| Formula | Symmetry | Case | Method | Remark | Result |
|---|---|---|---|---|---|
| tungsten digermanide/Ga₂AsSb(110) | - | - | ML-r²SCAN | - | interface energy per unit area 1.11 J/m2 |
| tetragonal Li₃Nb₄Hg₆Te₁₂S₆O₂₁ | P4/nmm | - | ML-r²SCAN | - | bulk modulus B0 36.6 GPa |
| SrTiAlAu | R3 | - | ML-HSE06 | - | estimated bandgap 0.05 eV |
| single-layer molybdenum diselenide on a purple plague (111) electrode | - | - | ML-r²SCAN+rVV10 with HSE06 band edges | this method failed a lab check | electron barrier height 0.64 eV |
| Al₅₁Si₁₇Sb₃₂ glass (at.%) | - | - | ML-r²SCAN | a learned potential made the glass | low-frequency dielectric constant 16.7 |
| BaGaON | Pca21 | - | ML-r²SCAN | without LO-TO splitting | highest phonon wavenumber at q = 0 (without LO–TO splitting) 710 cm-1 |
| monoclinic LiInCO₃ | P2₁/c | interstitial oxygen (Oᵢ), at the defect's most favorable μ limit | ML-r²SCAN with HSE06 band edges | further charges may be stable | formation energy ΔEf with the Fermi level at the center of the bandgap 1.50 eV |
| Ga₁₄Ge₂₂Sb₂₆S₃₈ glass (at.%) | - | - | ML-r²SCAN+D3 | a learned potential made the glass | formation energy per atom -0.23 eV atom⁻¹ |
| Ba3Pt2 | R-3 | - | ML-r²SCAN | - | formation energy from the elements -0.77 eV atom⁻¹ |
| monoclinic YBiO₃ | P2₁/m | - | ML-r²SCAN+rVV10 | - | electron effective mass m* 0.74 m_0 |
| monoclinic La₈Nb₇SbO₃₂ | P2 | - | ML-r²SCAN | - | r2SCAN-calculated ε_inf 4.51 |
| single-layer gallium telluride on a zirconium silicon selenide electrode | - | - | ML-r²SCAN+rVV10 with HSE06 band edges | this method failed a lab check | electron barrier height 1.33 eV |